Properties predicted by machine learning for possibly hypothetical materials (not calculations)

formula, symmetry, system, functional, result
FeN₂Ti₄, "Cmcm, no. 63", (010) surface plane, "ML-BEEF-vdW, on RPBE's structures", E_ads(H) from BEEF-vdW -0.9 eV
CuIr₆Pt₅, "Cmmm, no. 65", (201) surface plane, ML-RPBE, RPBE-calculated adsorption energy E_ads for OH 0.5 eV
Ba₂O₅Pu, "C2/c, no. 15", (100) surface plane, ML-RPBE, RPBE adsorption energy of O 2.6 eV
Co₂FeZn, "P4₂/m, no. 84", (120) surface plane, ML-RPBE, RPBE adsorption energy of N -0.4 eV